formula & theory & remark & energy of formation from the elements [eV/atom] \\
\hline
amorphous B$_2$O$_3$-K$_2$O-TiO$_2$-In$_2$O$_3$ (24.6 mol% TiO$_2$, 17.5 mol% K$_2$O and 4.4 mol% In$_2$O$_3$, balance B$_2$O$_3$) & ML-r2SCAN+rVV10 & a learned potential made the glass & -2.61 \\
amorphous Si$_{0.85}$La$_{0.15}$O$_x$N$_y$ (N/(N+O) = 0.13) & ML-r2SCAN+rVV10 & a learned potential made the glass & -2.80 \\
amorphous Sn48Ge32W20 oxide & ML-r2SCAN+rVV10 & a learned potential made the glass & -1.80 \\
amorphous As15Ge29Se56 & ML-r2SCAN+rVV10 & a learned potential made the glass & -0.13 \\
amorphous H$_{0.51}$B$_{0.29}$N$_{0.14}$C$_{0.06}$ (density 1.964 g/cm³) & ML-r2SCAN+rVV10 & a learned potential made the glass & -0.24 \\
amorphous Co72B7Mg10Nb11 & ML-DFT (r2SCAN) & a learned potential made the glass & 0.08 \\
amorphous Zr52Si44B4 oxide & ML-r2SCAN+rVV10 & a learned potential made the glass & -3.27 \\
amorphous C$_{0.85}$H$_{0.15}$ (density 2.171 g/cm³) & ML-r2SCAN+rVV10 & a learned potential made the glass & 0.44 \\
amorphous Si39P36Al17Zr8 oxide & ML-r2SCAN+rVV10 & a learned potential made the glass & -2.84 \\
amorphous Hf$_{0.65}$Si$_{0.24}$Al$_{0.11}$O$_x$N$_y$ (N/(N+O) = 0.29) & ML-r2SCAN+rVV10 & a learned potential made the glass & -2.87 \\
amorphous H$_{32}$Mg$_{68}$ (density 2.269 g/cm³) & ML-r2SCAN+rVV10 & a learned potential made the glass & -0.01 \\
amorphous SiO$_2$-HfO$_2$-Al$_2$O$_3$ (38.2 mol% HfO$_2$ and 15.6 mol% Al$_2$O$_3$, balance SiO$_2$) & ML-r2SCAN+rVV10 & a learned potential made the glass & -3.25 \\
amorphous Si$_{0.59}$B$_{0.41}$O$_x$N$_y$ (N/(N+O) = 0.28) & ML-r2SCAN+rVV10 & a learned potential made the glass & -2.21 \\
amorphous TeO$_2$-Nb$_2$O$_5$-BaO-Ta$_2$O$_5$ (13.3 mol% Nb$_2$O$_5$, 12.7 mol% BaO and 2.3 mol% Ta$_2$O$_5$, balance TeO$_2$) & ML-r2SCAN+rVV10 & a learned potential made the glass & -1.86 \\
amorphous Si$_{0.97}$Mg$_{0.03}$O$_{1.97}$ & ML-r2SCAN+rVV10 & a learned potential made the glass & -2.97 \\
amorphous Si$_{0.72}$Al$_{0.25}$Y$_{0.03}$O$_x$N$_y$ (N/(N+O) = 0.39) & ML-r2SCAN+rVV10 & a learned potential made the glass & -2.22 \\